orthorhombic Ba3AlAs3 (Aem2, no. 39)
functional: ML-r2SCAN
electron mass (along c): 0.7 m_e

BaCaSiS4 (P21/m)
functional: ML-r2SCAN+rVV10
electron mass (along c): 0.8 m_e

Au2RuO5 (Pnnm)
functional: ML-r2SCAN
electron mass (along c): 1.4 m_e

tetragonal HfTl2Fe3Cu4Se8 (P-4m2, no. 115)
functional: ML-r2SCAN
electron mass (along c): 4 m_e

tetragonal BiGaSe3 (P-4n2, no. 118)
functional: ML-r2SCAN+rVV10
electron mass (along c): 0.4 m_e

tetragonal Ca4H6O (P42/nmc, no. 137)
functional: ML-r2SCAN
electron mass (along c): 1.4 m_e

rhombohedral ScNO3 (R-3c, no. 167)
functional: ML-r2SCAN+U
electron mass (along c): 2.7 m_e

orthorhombic Cs2As3 (Fmmm, no. 69)
functional: ML-r2SCAN+rVV10
electron mass (along c): 0.6 m_e

rhombohedral BiInS3 (R3m, no. 160)
functional: ML-r2SCAN+rVV10
electron mass (along c): 0.6 m_e

orthorhombic AgBa5BiN3F5 (Pnma, no. 62)
functional: ML-r2SCAN
electron mass (along c): 3 m_e

trigonal Tm2O2S (P-3m1, no. 164)
functional: ML-r2SCAN
electron mass (along c): 0.8 m_e

LaBiO3 (Pnma)
functional: ML-r2SCAN
electron mass (along c): 1.3 m_e

tetragonal LiGaS2 (I-42d, no. 122)
functional: ML-r2SCAN
electron mass (along c): 0.4 m_e

tetragonal ordered AlSb0.5As0.5 (P-4m2, no. 115)
functional: ML-r2SCAN+rVV10
electron mass (along c): 0.3 m_e

tetragonal Cs2KBaBr6 (I4/m, no. 87)
functional: ML-r2SCAN+rVV10
electron mass (along c): 7 m_e

tetragonal Ba2V2OTe2F2 (I4/mmm, no. 139)
functional: ML-r2SCAN
electron mass (along c): 2.7 m_e